# Surrogate-model predictions for real and hypothetical materials (not first-principles results)

Q: What does ML-DFT-r2SCAN give for Co2CrTe6 (No. 148)?
A: The rigidity modulus is 21.7 GPa.

Q: What does ML-r2SCAN+rVV10 give for amorphous Ge80Ti20 oxide (remark: a learned potential made the glass)?
A: The mass density ρ_m is 3.61 g/cm3.

Q: What does ML-r2SCAN+rVV10 give for a Pb(001)/SrF2(111) stack (remark: this method failed a lab check)?
A: The interfacial work of separation is 0.26 J/m².

Q: What does ML-r2SCAN+rVV10 with HSE06 band edges give for a Ti5Te4(110) (I4/m) contact on ZrSiO4(110) (I41/amd) (remark: this method failed a lab check)?
A: The barrier height Φ_Bn is 1.13 eV.

Task: estimate the ML-DFT-r2SCAN result for a neutral V_N center in Y3N2 (No. 70) (nitrogen-rich environment).
Answer: defect formation energy 4.48 eV

Q: What does ML-r2SCAN+rVV10 give for a Tl(0001)/TiO2-terminated BaTiO3(001) stack (remark: this method failed a lab check)?
A: The interfacial work of separation is 0.73 J/m².

Q: What does ML-DFT-r2SCAN give for Ir and Ta on each other's sites in Ta3Ir4Zn (No. 10) (charge: 0)?
A: The ΔE for site exchange of a nearby atom pair is 0.97 eV.

Q: What does ML-DFT-PBEsol give for Zr7Sc7B4P4 (No. 25)?
A: The bulk resistivity at room temperature is 85 μΩ·cm.

Q: What does ML-r2SCAN+rVV10 give for amorphous In49Hf31Co15Se5 (remark: a learned potential made the glass)?
A: The formation energy is -0.12 eV/atom.

Q: What does ML-DFT-HSE06 give for amorphous Al53Sb47 oxide (remark: a learned potential made the glass)?
A: The estimated electronic band gap taking tail states into account is 3.99 eV.

Q: What does ML-DFT-r2SCAN give for CuY on amorphous HfSiO4 (remark: a learned potential made the glass)?
A: The unrelaxed W_sep is 2.60 J/m².

Task: estimate the ML-r2SCAN+rVV10 result for Sb2S3 (No. 14) (temperature: 300).
Answer: mean κ_lat at 300 K with no phonon–isotope scattering (r2SCAN phonon BTE) 1.91 W/(m·K)